Machine-learning estimates, not calculations

[estimated r²SCAN+rVV10] Ce(001) on CoSi(110) (FeSi type) (remark: this method has passed no lab check, and failed one on pairs that react): interfacial work of separation = 3.25 J/m²
[estimated r²SCAN+rVV10] Be(0001) on BaF₂(110) (fluorite type) (remark: this method failed a lab check: a work of adhesion's change between two substrates): interfacial work of separation = 0.28 J/m²
[estimated r²SCAN+rVV10] MoP(101̄0)/CaO₂(001) interface (remark: this method failed a lab check: work of separation): interfacial work of separation = 3.99 J/m²
[estimated r²SCAN+rVV10] ScPd₃(110)/tetragonal GeO₂(101) interface (remark: this method failed a lab check: work of separation): interfacial work of separation = 2.79 J/m²